Estimated by a model fitted to DFT

LiTaO3 in R3c, B migration by the interstitial mechanism, rhombohedral, charge +1 by ML-r2SCAN → migration barrier 1.18 eV
SiC in F-43m, W migration by the interstitial mechanism, 3C, charge 0 by surrogate HSE06 → migration barrier 2.23 eV
bixbyite In2O3, C_O + V_O complex with charge +2 by estimated r2SCAN → energy barrier for diffusion (excluding formation) 1.85 eV
Al2O3 in C2/m, Ta(i) [+5], θ-phase by estimated r2SCAN → migration barrier 2.34 eV
GaP, Ga-site Mn with an adjacent Ga vacancy carrying total charge -4, zinc-blende by estimated r2SCAN → activation energy for migration 2.04 eV
bulk 2H-MoS2, interstitial vanadium diffusion, 2+ charge state by ML-predicted r²SCAN → migration barrier 1.36 eV